Machine-learning estimates, not calculations

ML-HSE06 predicts that Si occupying one B site directly beside a single C atom replacing N in h-BN (P63/mmc) has a pair binding energy (C_N(-1) + Si_B(+1) → C_N–Si_B(0)) of 1.89 eV.
ML-predicted HSE06 predicts that a complex of a Fe_Ga substitution and a niobium atom occupying a gallium site in CuAu-I ordered InGaAs2 (P-4m2) (an ordered alloy) has a binding energy (positive if they attract) (Fe_Ga(-1) + Nb_Ga(+2) → Fe_Ga–Nb_Ga(+1)) of 0.63 eV.
surrogate HSE06 gives C in place of one O atom next to a W atom occupying an Al site in θ-Al2O3 (C2/m) a binding energy with the Fermi level at the conduction band's bottom of 0.5 eV.
estimated HSE06 gives the W_Zn substitutional defect immediately neighbouring an empty Zn lattice site in zinc-blende ZnSe a pair binding energy at total charge -1 of 0.9 eV.
surrogate HSE06 gives the K_Zn-Na_Zn complex in wurtzite ZnO (P63mc) a defect-pair binding energy for K_Zn(-1) + Na_Zn(-1) → K_Zn–Na_Zn(-2) of -0.42 eV.
estimated HSE06 gives magnesium at a boron site next to a hydrogen interstitial in zinc-blende BAs a binding energy (positive if they attract) (Mg_B(-1) + H_i(+1) → Mg_B–H_i(0)) of 1.3 eV.
estimated HSE06 gives the Pt_Si-N_i complex in silicon a pair binding energy (Pt_Si(0) + N_i(+1) → Pt_Si–N_i(+1)) of 1.31 eV.
surrogate HSE06 gives the F_O-I_O complex in HfO2 (Pca21) a binding energy, neutral complex from neutral partners of 1.32 eV.
ML-estimated HSE06 gives C replacing a Ge atom paired with a N interstitial in diamond-cubic Ge a complex binding energy with E_F at the valence band's top of 0.94 eV.
ML-predicted HSE06 gives the first-neighbour pair formed by Y at a site normally held by Ga and Mn at a site normally held by Ga in wurtzite GaN (P63mc) a fixed-charge binding energy for Mn_Ga(+1) + Y_Ga(0) → Mn_Ga–Y_Ga(+1) of 0.26 eV.
estimated HSE06 predicts that Mg substituting for Ga paired with the P vacancy in zinc-blende GaP (F-43m) has a charge-neutral pair binding energy of 2.3 eV.
ML-HSE06 gives Mg on Cu's site next to Sr on Cu's site in cuprite Cu2O a binding energy (attraction positive) for Mg_Cu(-1) + Sr_Cu(+1) → Mg_Cu–Sr_Cu(0) of 0.88 eV.